These calculated values have been blurred a little, so none is exact

The F-Sr pair (F_O–Sr_Hf) in baddeleyite-type hafnium oxide was studied in approximate HSE06 hybrid DFT (remark: the host may rearrange around F_O–Sr_Hf(+1); the host may rearrange around Sr_Hf(0)), where its pair binding energy ((F_O–Sr_Hf)⁺¹ formed from F_O⁺¹ + Sr_Hf⁰, isolated defects minus complex) equals 0.34 eV.
Within approximate HSE06 hybrid DFT, the P-vacancy pair (P_Ge–v_Ge) in zinc-blende Si0.5Ge0.5 (ordered mixed crystal) (remark: P_Ge–v_Ge(+1) can rearrange into a lower defect; P_Ge–v_Ge can rearrange into a lower defect; v_Ge(0) can rearrange into a lower defect) is found to have a pair binding energy ((P_Ge–v_Ge)⁺¹ formed from P_Ge⁺¹ + v_Ge⁰, isolated defects minus complex) of 0.79 eV.
Within approximate HSE06 hybrid DFT, the Ga-H pair (Ga_Ti–H_i) in rutile titanium dioxide (remark: sensitive to the host's soft mode) is found to have a pair binding energy (neutral pair from neutral constituents, isolated defects minus complex) of 2.95 eV.
Within approximate HSE06 hybrid DFT, the vacancy-H pair (v_Zn–H_i) in zinc-blende ZnSe (remark: the host may rearrange around v_Zn–H_i(+1)) is found to have a pair binding energy ((v_Zn–H_i)⁺¹ formed from v_Zn⁰ + H_i⁺¹, isolated defects minus complex) of 1.48 eV.
Within approximate HSE06 hybrid DFT, the La-Sc pair (La_Sr–Sc_Ti) in tetragonal strontium titanate in I4/mcm (remark: sensitive to the host's soft mode; the perfect host can distort, which the reference lacks) is found to have a pair binding energy (neutral pair from neutral constituents, isolated defects minus complex) of 3.02 eV.
The Cl-Ga pair (Cl_O–Ga_Zr) in baddeleyite (zirconia) was studied in approximate HSE06 hybrid DFT, where its pair binding energy (Fermi level at the conduction band minimum, isolated defects minus complex) equals 1.73 eV.
B on Si's site next to interstitial O in diamond cubic Si in Fd-3m was studied in approximate HSE06 hybrid DFT, where its pair binding energy (neutral pair from neutral constituents, isolated defects minus complex) equals 0.05 eV.
Within approximate HSE06 hybrid DFT, the S-S pair (S_C–S_C) in cubic diamond (carbon) is found to have a pair binding energy ((S_C–S_C)⁰ formed from S_C⁰ + S_C⁰, isolated defects minus complex) of 1.61 eV.
The Al-C pair (Al_Si–C_Si) in β-silicon nitride in P63/m was studied in approximate HSE06 hybrid DFT, where its pair binding energy ((Al_Si–C_Si)⁻² formed from Al_Si⁻¹ + C_Si⁻¹, isolated defects minus complex) equals -0.3 eV.
Within approximate HSE06 hybrid DFT, the Ga-Si pair (Ga_Hf–Si_Hf) in monoclinic ordered Hf0.5Zr0.5O2 in Pc (ordered mixed crystal) (remark: the host may rearrange around Ga_Hf–Si_Hf(+2); the host may rearrange around Ga_Hf(+1)) is found to have a pair binding energy ((Ga_Hf–Si_Hf)⁺² formed from Ga_Hf⁺¹ + Si_Hf⁺¹, isolated defects minus complex) of 0.55 eV.
The F-H pair (F_O–H_i) in monoclinic IGZO (InGaZnO4) in P2/m (ordered mixed crystal) was studied in approximate HSE06 hybrid DFT, where its pair binding energy (neutral pair from neutral constituents, isolated defects minus complex) equals -0.23 eV.
The Ga-Ga pair (Ga_Al–Ga_Al) in theta-alumina was studied in approximate HSE06 hybrid DFT, where its pair binding energy ((Ga_Al–Ga_Al)⁰ formed from Ga_Al⁰ + Ga_Al⁰, isolated defects minus complex) equals -0.05 eV.